Learned estimates of DFT results (not first-principles results):

At the ML-r²SCAN level, N3W deposited on a-Al2O3, interfacial oxygen 7 nm⁻² (remark: a learned potential made the glass) shows a unrelaxed work of separation of 2.8 J/m².
According to an ML model of a learned potential, Si-Ti-O-N glass (cation ratio Si:Ti = 94:6, N/(N+O) = 0.26) has a density of 2.5 g/cm³.
At the ML-r²SCAN level, a dilute solid solution of yttrium in Mn (P4_132, No. 213) shows a heat of solution from its element of 1.0 eV.
At the ML-r²SCAN level, a neutral O vacancy in Ca5(AsO4)3(OH) (P4/mmm) (O-rich) shows a formation energy of 1.8 eV.
At the ML-HSE level, amorphous Si85Y15 oxynitride with 23% N (remark: a learned potential made the glass) shows an estimated gap with tail states of 4.7 eV.
At the ML-r2SCAN with HSE06 band edges level, a chlorine-for-selenium substitution (ClSe) in CaB4Se7 (Pmn2_1, No. 31) (growth conditions most conducive to defect formation) (remark: further charges may be stable) shows a formation energy with Fermi level in mid gap of 1.8 eV.
According to ML-r2SCAN+rVV10 with HSE06 band edges, interstitial P in AlPSe3 (C2/m) (remark: further charges may be stable) has a transition level above valence band (+1/0) of 0.9 eV.
According to ML-r²SCAN, amorphous SiO2/HfO2 with a mixed-oxide dipole layer (50% La, 50% Sm) (remark: a learned potential made the glass; this method failed a lab check; the HfO2 is largely crystalline) has a threshold shift of -0.58 V.